These notes report only estimates from a machine-learned model of what the named methods would give, not calculations or measurements. Some random noise has been added.

Estimated segregation energy for the C_i defect at the buried interface of WB2-covered Si(111) (remark: an idealized interface) (ML-predicted r2SCAN): about -2.6 eV.
With ML-predicted r2SCAN, the dopant segregation energy (best interface site relative to the semiconductor interior, negative if the interface is preferred) for an interstitial Au atom sitting between the amorphous Ga2O3 film and the Si(001) surface (remark: an idealized interface; a learned potential made the glass) is -2.11 eV.
Next is C at an interstitial site sitting between the TiGa3 film and the Si(001) surface (remark: an idealized interface), where ML-predicted r2SCAN puts the interfacial dopant segregation energy at -1.4 eV.
The ML-predicted r2SCAN prediction for the segregation energy per dopant atom of Zn occupying one Si site at the buried interface of NiGe (MnP type)-covered Si(001) (remark: an idealized interface) is about -1.50 eV.
Estimated bulk-to-interface segregation energy for the Au/Si(111) interface with an interstitial Na atom (remark: an idealized interface) (ML-predicted r2SCAN): -2.6 eV.
Here the energy of segregation (dopant at the optimal interface site minus dopant in the semiconductor) for the Ni5Ga3 (relaxed from COD 1523251)/Si(001) heterointerface hosting the Ti interstitial (remark: an idealized interface) is given by ML-predicted r2SCAN as about -1.63 eV.
In the case of substitutional Mg on the Si site at the Si(001) face beneath a layer of NiGe (remark: an idealized interface), the interfacial segregation energy (energy at the preferred interface site, taking the semiconductor interior as zero) from ML-predicted r2SCAN is about -3.11 eV.
As for a single Te atom replacing Si at an interface site in the Pb (fcc)/Si(111) stack (remark: an idealized interface), the bulk-to-interface segregation energy with ML-predicted r2SCAN comes out at about -2.2 eV.
Method: ML-predicted r2SCAN; property: interface segregation energy; structure: the vanadium interstitial at the interface that SiGe(001) forms with Eu (remark: an idealized interface); value: -2.9 eV.
Within ML-predicted r2SCAN, the segregation energy (energy change on moving the dopant from inside the semiconductor to its most stable interface site) for Ge at a site normally held by Si at the interface that Si(111) forms with Ca (remark: an idealized interface) comes to -0.2 eV.
Going by ML-predicted r2SCAN, the minimum segregation energy (interface minus semiconductor interior, at the most favourable site) for the B_Si substitutional defect at the interface of amorphous AlO1.29N0.14 on Si(001) (remark: an idealized interface; a learned potential made the glass) should be -0.65 eV.
According to ML-predicted r2SCAN, the segregation energy (dopant energy at the best interface site minus that inside the semiconductor) for one O atom in an interstitial position at the junction of ZrZn and Ge(110) (remark: an idealized interface) equals about -3.3 eV.
Question: For an interstitial Nb atom at the Si(001) face beneath a layer of Hf5Ge3 (remark: an idealized interface), what is the interface segregation energy (referenced to the dopant inside the semiconductor, negative if the best interface site attracts it) in ML-predicted r2SCAN? Answer: -3.51 eV.
Estimated interfacial segregation energy (energy at the preferred interface site, taking the semiconductor interior as zero) for substitutional Sb on the Si site placed at the Nb5Si3-on-SiGe(001) interface (remark: an idealized interface) (ML-predicted r2SCAN): about -0.7 eV.
Based on ML-predicted r2SCAN, the interface segregation energy for an extra Na atom between lattice sites at the junction of CoSi2 and Ge(111) (remark: an idealized interface) is estimated at about -0.77 eV.
